Surrogate-model predictions

We ran surrogate HSE06 on the Ag_Al substitutional defect adjacent to the Li interstitial in θ-Al2O3 (remark: shallow levels aren't counted) and found that its ε(0/-1) − E_V is 1.72 eV. When a nearest-neighbor pair of a Li_i interstitial and substitutional rhenium on the silicon sublattice in alpha-quartz SiO2 (space group P3221) is calculated with ML-HSE06, the binding energy evaluated at mid-gap is -0.08 eV. We ran estimated HSE06 on Pt on the Si sublattice immediately neighbouring one Mn atom in an interstitial position in silicon (remark: shallow levels aren't counted) and found that its charge transition level (+2/+1) below the conduction band minimum is 1.1 eV. When P at an As site next to Te replacing an As atom in zinc-blende GaAs is calculated with ML-estimated HSE06, the binding energy when E_F lies at the conduction band's bottom is 0.01 eV. When C on Ga's site next to interstitial Ga in wurtzite GaN is calculated with ML-HSE06, the binding energy for E_F pinned at the valence band's top is 1 eV. We ran surrogate HSE06 on Se in place of one S atom beside Ge at a Mo site in 2H-MoS2 (space group P63/mmc) and found that its binding energy, neutral complex from neutral partners is -0.05 eV. When a magnesium atom occupying a tin site next to niobium replacing a tin atom in rutile SnO2 is calculated with estimated HSE06 (remark: shallow levels aren't counted), the 0/-1 level, VBM-referenced is 0.82 eV. We ran ML-predicted HSE06 on substitutional F on the O sublattice next to Hf in place of one Sr atom in tetragonal SrTiO3 and found that its binding energy of the +3 complex is -0.08 eV. When Hf migration by the vacancy mechanism in TaN (space group P-6m2) (WC-type, on Ta's site, paired with a vacancy of Ta) is calculated with estimated r2SCAN, the migration barrier is 4.16 eV. We ran estimated HSE06 on the Hf_Al-Si_N complex in 2H-AlN and found that its charge-neutral pair binding energy is 3.34 eV. When K replacing In adjacent to a vanadium interstitial in InGaZnO4 (space group P2/m) (an ordered alloy) is calculated with ML-predicted DFT-HSE06, the complex binding energy (K_In^{-2} + vanadium_i^{+2} -> (K_In-vanadium_i)^{0}, energy cost of separating the pair) is 1.96 eV. We ran ML-estimated r2SCAN on P_Ti with a neighbouring V_Ti in TiN (rock-salt) and found that its kinetic barrier to long-range diffusion is 3.63 eV.